Estimates from a network trained on simulations for materials that may not exist:

[ML-HSE06 with spin–orbit coupling] GaSb/Al0.25Ga0.75Sb on InP(001) (remark: this method failed a lab check): hole barrier from the first layer into the second = 0.12 eV
[ML-r2SCAN+rVV10] I-42d ZnSnP2(110) on P-4m2 Ga2AsP(100) [zincblende (110)] (remark: this method failed a lab check): work of separation = 2.06 J/m²
[ML-r2SCAN+rVV10] NaI(100)/AlP(100) stack (remark: this method failed a lab check): work of separation = 0.46 J/m²
[ML-r2SCAN+rVV10] (210)-oriented orthorhombic Sr3P2H4 surface (#33): ionization potential = 3.70 eV
[ML-r2SCAN+rVV10] a-Si0.59Bi0.41O1.795 (remark: a learned potential made the glass): formation energy = -2.36 eV/atom
[ML-r2SCAN with HSE06 band edges] cubic InN (#216), H in an interstitial position (H_i) (remark: further charges may be stable): transition level above valence band (+1/0) = 0.49 eV
[ML-r2SCAN] (001)-oriented tetragonal Cr2Mn2Ir3Pt surface (#115): work function = 4.50 eV
[an ML model of a dielectric-dependent hybrid with spin–orbit coupling] β-In0.25Ga1.75O3/β-Al0.75Ga1.25O3 on β-Al2O3(010) (remark: this method failed a lab check): hole barrier from the first layer into the second = 0.03 eV
[ML-r2SCAN] tetragonal ZrSn2 (#139): plasma frequency = 5.15 eV
[ML-HSE06] monoclinic CsY(BH4)4 (#11): predicted band gap = 7.31 eV
[ML-r2SCAN] cubic FeCo2Ni (#216): plasma frequency = 7.16 eV
[ML-RPBE] (311)-oriented cubic AgSn2Se4 surface (#227): adsorption energy of N by RPBE = 1.85 eV